Predictions of a model fitted to DFT (not first-principles results).

With ML-r²SCAN+rVV10 shifted to the HSE06 gap, we obtain for Na6SnCl8 in R-3 an index of refraction for c-polarized light (589 nm) of 1.79.

With ML-r²SCAN+rVV10, we obtain for Pt (111)/NaCl (001) (remark: this method failed a lab check) a Wad (capped at 2γ_metal) of 0.51 J/m^2.

Calculations on ScMg2AlB8 in P6/mmm, no. 191 with ML-r2SCAN meta-GGA yield a stiffness coefficient c13 of 19 GPa.

With ML-r²SCAN+rVV10, we obtain for CaSb6Te10 in R-3m a predicted band-gap energy (incl. SOC) of 0.20 eV.

Calculations on Sc4W2Au3C3 in C2/c, no. 15 with ML-r2SCAN meta-GGA yield a Fermi-level density of states of 0.514 per eV per atom.

Calculations on ZrCrSi4 in Cmmm, no. 65 with ML-r2SCAN meta-GGA yield a stiffness coefficient c11 of 300 GPa.

With ML-r²SCAN with HSE06 band edges, we obtain for C replacing Se (C_Se) in CdAl4As4Se in R3m, no. 160 (remark: further charges may be stable) a (0/−) CTL below the CBM of 1.92 eV.

With ML-r2SCAN meta-GGA, we obtain for Ba2YAuO6 in Fm-3m, no. 225 an average ħω_LO of 50.3 meV.

Calculations on HfY2Ga in Cmcm, no. 63 with ML-r2SCAN meta-GGA yield a bandwidth of hyperbolic dispersion of 0.000 eV.

Calculations on LaNiCu2Ba in Imm2 with ML-r2SCAN meta-GGA yield an interband part of Im ε(ω) at a photon energy of 5 eV of 4.43.

With ML-r²SCAN+rVV10 and r²SCAN, we obtain for BaLaAgSeS2 in Cmcm a binding energy E_pol of a hole polaron of 61 meV.

Calculations on Ni15Sn2Ir5 in I4mm, no. 107 with ML-r2SCAN meta-GGA yield a daylight transmittance of a 10 nm film of 19.0 %.

Calculations on Ca7Ag2Au2 in Imm2, no. 44 with ML-r2SCAN meta-GGA yield a cohesive energy per atom with spin-orbit coupling (SOC) of 2.93 eV/atom.

Calculations on SrMg8Ag4 in I4/mmm, no. 139 with ML-r2SCAN meta-GGA yield an interband part of Im ε(ω) at a photon energy of 3 eV of 5.98.

Calculations on Al2Ga2AsP3Se16 in C2/c, no. 15 with ML-r²SCAN+rVV10 and r²SCAN yield a dimensionless Fröhlich hole–phonon coupling constant of 1.65.

With ML-r2SCAN meta-GGA, we obtain for Mg3Pd2Cu in Cmmm (remark: probably metallic, and in good metals electrons carry most of the heat) a glass limit of κ_lat of 0.804 W/m-K.

Calculations on Ca3CoScSi3O12 in Ia-3, no. 206 with ML-r²SCAN+U yield a d ln M/d ln V of 0.16.

With ML-r2SCAN meta-GGA, we obtain for Ru5Te in Pnma, no. 62 an interband part of Im ε(ω) at a photon energy of 0.75 eV of 64.

With ML-DD-r²SCANH with spin-orbit coupling, we obtain for B2SbP in I-42d, no. 122 a DD-r2SCANH minimum direct gap minus fundamental gap of 0.136 eV.

With ML-r²SCAN+rVV10 shifted to the HSE06 gap, we obtain for C18H15Cl2NO2 in Pc, no. 7 a refractive index n (λ → ∞) of 1.83.

With ML-r2SCAN meta-GGA, we obtain for Pr3Si6Ru4Rh2 in R-3m, no. 166 an interband part of Im ε(ω) at a photon energy of 0.75 eV of 30.6.

With ML-HSE06 hybrid DFT, we obtain for In6Ga4Fe5Ru5O30 in Fmm2, no. 42 an energy change from FM to the most stable non-FM ordering of -99 meV per magnetic atom.

With ML-r2SCAN meta-GGA, we obtain for Zr3Rh2Y in Cmmm, no. 65 a position of the lowest plasmon resonance of 12.4 eV.

Calculations on La(CH3ON)2(HCO2)3 in C2, no. 5 with ML-r2SCAN meta-GGA yield a phonon cut-off frequency ν_max of 3544 1/cm.